Surrogate-model predictions

Calculations on La on Hf's site next to interstitial Mn in HfO2 (space group Pca21) with surrogate HSE06 yield a pair binding energy (La_Hf(-1) + Mn_i(-2) → La_Hf–Mn_i(-3)) of 0.1 eV.

With ML-r2SCAN, we obtain for interstitial Be, q = 0 in SiC (3C) a diffusion barrier of 2.17 eV.

With ML-HSE06, we obtain for the first-neighbour pair formed by substitutional Ti on the Al site and one In atom in place of a host Al atom in corundum (Al2O3) a binding energy (positive if they attract) (In_Al(0) + Ti_Al(0) → In_Al–Ti_Al(0)) of 0.06 eV.

With ML-estimated HSE06, we obtain for Se substituting O and migrating via a O vacancy, q = 0 in SiO2 (space group P3221) (α-quartz) a kinetic barrier to long-range diffusion of 5.16 eV.